Ba3PN (P6_3/mmc) by ML-r²SCAN+rVV10 (remark: without LO-TO splitting) -> maximum zone-center phonon frequency (no LO-TO splitting) 426 1/cm
Ra2InNbO6 (Fm-3m) by ML-HSE06 -> electronic part of the relative permittivity (εel) 4.38
HfOs/Cd2SeTe(001) by ML-r²SCAN with HSE06 band edges (remark: this method failed a lab check) -> φBn 0.01 eV
Lu3Y4Se7S7 (P-1) by ML-HSE06 -> electronic part of the relative permittivity (εel) 7.10
VNiRuRh (Ama2), (120) surface by ML-r2SCAN -> surface energy γ 2.71 J m-2
C8H13NO5S (Cmc21) by ML-r²SCAN+rVV10 -> average electron effective mass 5.6 mₑ
GePtO4 (Pmma) by ML-r2SCAN -> compression modulus 212 GPa
copper titanium selenide (Cu2TiSe3) (C2/m), interstitial H by ML-r²SCAN with HSE06 band edges (remark: further charges may be stable) -> donor level (+/0) above Ev 0.66 eV
AgCrP2S6 (C2/c), Ag migration by the vacancy mechanism, charge: 1, path: the easiest by ML-r²SCAN+rVV10 on a learned potential's paths -> migration barrier 0.84 eV
P63mc ZnO(10-10) on Pm-3m ThRh3(111), fit 2 by ML-r²SCAN+rVV10 (remark: this method failed a lab check) -> W_sep 2.45 J m-2
Ti9La2P3Se3(105) surface (Pm) by ML-r2SCAN -> surface energy γ 1.28 J m-2
amorphous Hf85Zr9Cr6 oxynitride with 50% N by ML-r²SCAN with HSE06's shift (remark: a learned potential made the glass; this method failed a lab check) -> estimated Tauc-plot optical bandgap 3.08 eV